Output of a DFT surrogate for known or invented materials

## Fd-3m ZnGa2O4(111) on I-4 InPS4(100)
ML-r2SCAN+rVV10 with HSE06 band edges results
valence-band offset (ZnGa₂O₄ minus InPS₄): -0.4 eV

## WSe₂(0001) (P6₃/mmc)/CuBSe₂(101) (I-42d)
ML-r2SCAN+rVV10 with HSE06 band edges results
valence-band offset (WSe₂ minus CuBSe₂): -0.3 eV

## CaF₂(110) (Fm-3m)/HfO₂(101) (P4₂/nmc)
ML-r2SCAN+rVV10 with HSE06 band edges results
valence-band offset (CaF₂ minus HfO₂): -2.4 eV

## MgSc₂S₄(110) (Fd-3m)/Zn₃P₂(100) (Ia-3)
ML-r2SCAN+rVV10 with HSE06 band edges results
valence-band offset (MgSc₂S₄ minus Zn₃P₂): -1.9 eV

## TiS₃(10-1) (P2₁/m)/SrO₂(001) (I4/mmm)
ML-r2SCAN+rVV10 with HSE06 band edges results
valence-band offset (TiS₃ minus SrO₂): 0.8 eV

## Ge(111) (Fd-3m)/Lu₂Ti₂O₇(100) (Fd-3m)
ML-r2SCAN+rVV10 with HSE06 band edges results
valence-band offset (Ge minus Lu₂Ti₂O₇): 3.3 eV

## BeTe(100) (F-43m)/Sr₂Nb₂O₇(010) (Cmc2₁), fit 2
ML-r2SCAN+rVV10 with HSE06 band edges results
valence-band offset (BeTe minus Sr₂Nb₂O₇): 3.7 eV

## SrSe(100) (Fm-3m)/Si(111) (Fd-3m)
ML-r2SCAN+rVV10 with HSE06 band edges results
valence-band offset (SrSe minus Si): -1.9 eV